Within ML-r2SCAN with HSE06 band edges, a film of Zr2Si on β-Ga2O3(010) (remark: this method failed a lab check) is found to have an electron barrier of 0.13 eV.
TiSb on 6H-SiC(000-1) was studied in ML-r2SCAN with HSE06 band edges (remark: this method failed a lab check), where its electron barrier equals 0.88 eV.
Within ML-r2SCAN with HSE06 band edges, a film of PdCu3 on Ge(100) (remark: this method failed a lab check) is found to have an electron barrier of 0.58 eV.
Y on AlGaN2(0001) was studied in ML-r2SCAN with HSE06 band edges (remark: this method failed a lab check), where its electron barrier equals 1.03 eV.
a film of TiRu on ZnO(10-10) was studied in ML-r2SCAN with HSE06 band edges (remark: this method failed a lab check), where its electron barrier equals -0.18 eV.
Within ML-r2SCAN with HSE06 band edges, TiSi on SiGe(110) (remark: this method failed a lab check) is found to have an electron barrier of 0.61 eV.
Within ML-r2SCAN with HSE06 band edges, a film of Ta2C on Ge(100) (remark: this method failed a lab check) is found to have an electron barrier of 0.49 eV.
a film of Pt3Ga on In2AsP(001) was studied in ML-r2SCAN with HSE06 band edges (remark: this method failed a lab check), where its electron barrier equals 0.09 eV.
a film of ZrNi3 on AlSb(110) was studied in ML-r2SCAN with HSE06 band edges (remark: this method failed a lab check), where its electron barrier equals 0.83 eV.
Within ML-r2SCAN with HSE06 band edges, a film of RuO2 on α-Ga2O3(0001) (remark: this method failed a lab check) is found to have an electron barrier of 2.51 eV.
Within ML-r2SCAN with HSE06 band edges, a film of Yb3Si5 on GaN(10-10) (remark: this method failed a lab check) is found to have an electron barrier of 0.84 eV.
a film of Rh2Sn on Ga2AsP(110) was studied in ML-r2SCAN with HSE06 band edges (remark: this method failed a lab check), where its electron barrier equals 1.11 eV.
a film of LaRu2 on 4H-SiC(0001) was studied in ML-r2SCAN with HSE06 band edges (remark: this method failed a lab check), where its electron barrier equals 1.15 eV.
Within ML-r2SCAN with HSE06 band edges, a film of PdZn on SiGe(100) (remark: this method failed a lab check) is found to have an electron barrier of 0.73 eV.
a film of HfPd3 on GaN(000-1) was studied in ML-r2SCAN with HSE06 band edges (remark: this method failed a lab check), where its electron barrier equals 1.12 eV.
a film of CrB2 on ZnO(000-1) was studied in ML-r2SCAN with HSE06 band edges (remark: this method failed a lab check), where its electron barrier equals -0.11 eV.
Within ML-r2SCAN with HSE06 band edges, a film of Ca3Au on 3C-SiC(100) (remark: this method failed a lab check) is found to have an electron barrier of 0.52 eV.
Within ML-r2SCAN with HSE06 band edges, Zr6FeAl2 on α-Ga2O3(0001) (remark: this method failed a lab check) is found to have an electron barrier of -0.01 eV.
a film of LaIr2 on diamond(111) was studied in ML-r2SCAN with HSE06 band edges (remark: this method failed a lab check), where its electron barrier equals 4.04 eV.
Within ML-r2SCAN with HSE06 band edges, TaB2 on InGaP2(110) (remark: this method failed a lab check) is found to have an electron barrier of 0.65 eV.
a film of Nb3Ga on SiGe(100) was studied in ML-r2SCAN with HSE06 band edges (remark: this method failed a lab check), where its electron barrier equals 0.51 eV.
Within ML-r2SCAN with HSE06 band edges, a film of Nb3Au on c-BN(001) (remark: this method failed a lab check) is found to have an electron barrier of 3.46 eV.
Within ML-r2SCAN with HSE06 band edges, a film of ScCu2Ga on CdTe(001) (remark: this method failed a lab check) is found to have an electron barrier of 0.12 eV.
a film of MgIn on 6H-SiC(0001) was studied in ML-r2SCAN with HSE06 band edges (remark: this method failed a lab check), where its electron barrier equals 1.12 eV.